Sr2CaGe2N2 (space group P21/m) was studied in ML-hybrid DFT (HSE06), where its estimated VBM–CBM gap equals 0.0 eV. Within ML-hybrid DFT (HSE06), SnSi2S5 (space group Cmce) is found to have an estimated VBM–CBM gap of 2.6 eV. tetragonal Ca2Ag2Cs4F11 (space group P4mm) was studied in ML-hybrid DFT (HSE06), where its estimated VBM–CBM gap equals 1.3 eV. Within ML-hybrid DFT (HSE06), monoclinic Zr2NbSe6 (space group Pm) is found to have an estimated VBM–CBM gap of 0.0 eV. Within ML-HSE06 with spin-orbit coupling, Ca2Tl4Ag2SnPbS8 (space group Cm) is found to have an estimated VBM–CBM gap of 1.3 eV. monoclinic PtYSr2O6 (space group P21/c) was studied in ML-hybrid DFT (HSE06), where its estimated VBM–CBM gap equals 0.1 eV. Fe5TeS6 (space group P63/m) was studied in ML-hybrid DFT (HSE06), where its estimated VBM–CBM gap equals 1.3 eV. Within ML-hybrid DFT (HSE06), triclinic V2Mg4CuTe10 (space group P1) is found to have an estimated VBM–CBM gap of 0.2 eV. monoclinic GeSi4H2Br (space group C2/m) was studied in ML-hybrid DFT (HSE06), where its estimated VBM–CBM gap equals 1.9 eV. triclinic C11H11NO3S (space group P-1) was studied in ML-hybrid DFT (HSE06), where its estimated VBM–CBM gap equals 3.9 eV. trigonal CaLi2O2 (space group P-3m1) was studied in ML-hybrid DFT (HSE06), where its estimated VBM–CBM gap equals 6.4 eV. BiMgAlSiO6 (space group C2/c) was studied in an ML model of an optimally tuned hybrid with spin-orbit coupling, where its estimated VBM–CBM gap equals 5.0 eV. Within ML-hybrid DFT (HSE06), monoclinic AgYSrSe3 (space group C2/m) is found to have an estimated VBM–CBM gap of 1.4 eV. tetragonal Ag2Tc2LiNaF12 (space group P-4m2) was studied in ML-hybrid DFT (HSE06), where its estimated VBM–CBM gap equals 3.9 eV. Within ML-hybrid DFT (HSE06), tetragonal Bi2Ca4S (space group I41/acd) is found to have an estimated VBM–CBM gap of 1.2 eV. monoclinic Zn2Ni5Te7Pd (space group P21/m) was studied in ML-hybrid DFT (HSE06), where its estimated VBM–CBM gap equals 0.0 eV. Within ML-hybrid DFT (HSE06), monoclinic W4Mg2PdBiO16 (space group P2/c) is found to have an estimated VBM–CBM gap of 1.9 eV. Zr2Sn5GeS12 (space group P1) was studied in ML-hybrid DFT (HSE06), where its estimated VBM–CBM gap equals 1.5 eV. monoclinic Be2CaTe3 (space group Cc) was studied in ML-hybrid DFT (HSE06), where its estimated VBM–CBM gap equals 2.5 eV. RbNa2Rh3F12 (space group R-3m) was studied in ML-hybrid DFT (HSE06), where its estimated VBM–CBM gap equals 3.4 eV. cubic Co2AgS4 (space group Fd-3m) was studied in ML-hybrid DFT (HSE06), where its estimated VBM–CBM gap equals 0.0 eV. monoclinic Ag2Sr2Se3 (space group C2/m) was studied in an ML model of an optimally tuned hybrid with spin-orbit coupling, where its estimated VBM–CBM gap equals 2.1 eV. K3TlBr4 (space group I4/mmm) was studied in ML-hybrid DFT (HSE06), where its estimated VBM–CBM gap equals 3.9 eV. AgMg2InS4 (space group I-42m) was studied in ML-hybrid DFT (HSE06), where its estimated VBM–CBM gap equals 2.8 eV.